Machine-learning estimates, not calculations

Formula	Functional	Remark	Result
Pm-3m TiIr3(110) on Fm-3m Co(100)	ML-estimated r2SCAN+rVV10	-	work of separation (WoS) 4.34 J/m2
PtSi(100) [Pnma]/GeTe(100) [Fm-3m] junction	ML-estimated r2SCAN+rVV10	this method failed a lab check: work of separation	work of separation (WoS) 1.34 J/m2
Hf2Si(101) [I4/mcm]/CaZnF4(001) [I41/a] junction	ML-estimated r2SCAN+rVV10	this method failed a lab check: work of separation	work of separation (WoS) 1.65 J/m2
Au(100) [Fm-3m]/VB2(10-12) [P6/mmm] junction	ML-estimated r2SCAN+rVV10	-	work of separation (WoS) 3.38 J/m2
ZrB2(11-20) [P6/mmm]/CuAlO2(01-12) [R-3m] junction	ML-estimated r2SCAN+rVV10	this method failed a lab check: work of separation	work of separation (WoS) 1.73 J/m2
Li(110)/PtSi(011) interface	ML-estimated r2SCAN+rVV10	this method has passed no lab check, and failed one on pairs that react	interfacial cleavage energy 2.46 J/m2
Fd-3m LaRh2(100) on Cmcm Sr2Ta2O7(010)	ML-estimated r2SCAN+rVV10	this method failed a lab check: work of separation	work of separation (WoS) 1.11 J/m2
Fd-3m HfW2(100) on R-3m Bi3Se4(0001)	ML-estimated r2SCAN+rVV10	-	work of separation (WoS) 3.38 J/m2